| formula | method | remark | conduction band offset (CBO, Mg₀.₉Ta₀.₁O₀.₇N₀.₃ relative to SiGe) [eV] |
|---|---|---|---|
| a-Mg₀.₉Ta₀.₁O₀.₇N₀.₃/SiGe heterojunction | ML-r2SCAN with hybrid band edges | a learned potential made the glass; this method failed a lab check | 1.2 |